Estimated by a model fitted to DFT

body-centered tetragonal In(001) on a cubic ScSb(100) substrate was studied in ML-r2SCAN+rVV10, where its W_sep equals 0.83 J m⁻². rock-salt GdSb(100) on an anti-ThCr2Si2-type Gd2BiO2(001) substrate was studied in ML-r2SCAN+rVV10, where its W_sep equals 1.46 J m⁻². Within ML-r2SCAN+rVV10, α-MoB(001) on an orthorhombic PdSi(111) substrate is found to have a W_sep of 3.2 J m⁻². Within ML-r2SCAN+rVV10, fcc Au(110) on a rhombohedral B(11-20) substrate (remark: this method failed a lab check: work of separation) is found to have a W_sep of 2.74 J m⁻².